formula, space group, method, remark, result
RuAg, P4/nmm, ML-PBEsol with spin–orbit coupling, -, electrical resistivity at 300 K 10.3 uOhm cm
W3Be on amorphous HfSiO4, -, ML-r2SCAN, a learned potential made the glass, unrelaxed Wad 1.89 J m⁻²
trifluoramine(3 1 1), No. 203, ML-r2SCAN, -, valence band maximum below the vacuum level 9.24 eV
amorphous Fe54Si36Ta10 oxide, -, ML-r2SCAN+rVV10, a learned potential made the glass, elastic modulus 74 GPa
Co(0001) on LaAlO3(11−20) (rhombohedral perovskite structure), -, ML-r2SCAN+rVV10, this method failed a lab check, work of separation W_sep 1.40 J m⁻²
HfNi8InAg6, Pm-3m, ML-r2SCAN+rVV10, -, B0 158 GPa
ordered Hg0.4Cd0.4Zn0.2Se, No. 119, ML-r2SCAN+rVV10, -, hole effective mass mp* 0.67 m0
NbInFeSe5, P1, ML-r2SCAN, -, shear modulus of elasticity 13.1 GPa